Formula; Symmetry; System; Theory; Remark; Result
Na6Mg6AlInSb8; P-1, #2; at 300 K; ML-r2SCAN+rVV10; -; C_v-weighted anharmonic phonon linewidth as % of frequency 5.22
Ca2Ni5C3; P4/mbm, #127; -; ML-r2SCAN; -; electronic density of states at the Fermi level N(E_F) 0.514 per eV per atom
RbLiSi2O5; P-1, #2; -; ML-r2SCAN; -; total magnetic moment per atom 0.000 μB per atom
Ca2MnPd3Rh4; F222, #22; -; ML-r2SCAN; -; slope of ln(magnetic moment) vs. ln(volume) 0.46
P63/mmc Ta4AlC3(0001) on Pm-3m BaSnO3(100), fit 2; -; -; ML-r2SCAN+rVV10; -; smallest cross-interface atomic separation 2.06 Å
MoAl4C3; P6_3/mmc, #194; -; ML-r2SCAN; -; Young's modulus E 299 GPa
CaGeO2(OH)2; Cc; -; ML-r2SCAN; -; maximum effective transverse piezoelectric stress constant of a clamped thin film 0.323 C/m2
Y12Pb3Se2S6; R-3m, #166; -; ML-r2SCAN; -; mean atomic volume 24.7 A^3/atom
Gd4Hf3Bi3Sb3Te3; Immm, #71; -; ML-r2SCAN; probably metallic, and in good metals electrons carry most of the heat; κ_min 0.443 W/m·K
Mg2NbZnRh4; Pmma, #51; -; ML-r2SCAN; -; L* (CIELAB colour) 78.2
Mg2Ag5Ga5; C2/m, #12; -; ML-r2SCAN; -; unscreened Drude plasma frequency ħω_p 6.48 eV
RhIrCu; P4/nmm, #129; -; ML-r2SCAN; -; mean atomic volume 13.1 A^3/atom